Machine-learning estimates, not calculations

ML-r2SCAN+rVV10 predicts that the tungsten carbide-type molybdenum monocarbide (10−10)/silver(111) interface (remark: this method has passed no lab check, and failed one on pairs that react) has a work of separation of 2.55 J/m².

ML-r2SCAN+rVV10 gives Pm-3m Ti3InN(110) on R-3m PtCoO2(01-12) a work of separation of 4.33 J/m².

ML-r2SCAN+rVV10 gives Pm-3m TmTl(100) on I41/amd Mg2NF(001) (remark: this method failed a lab check: work of separation) a work of separation of 1.45 J/m².

ML-r2SCAN+rVV10 predicts that the Ti-terminated 211 MAX-type Ti2SC(0001)/niobium(110) interface (remark: this method has passed no lab check, and failed one on pairs that react) has a work of separation of 4.22 J/m².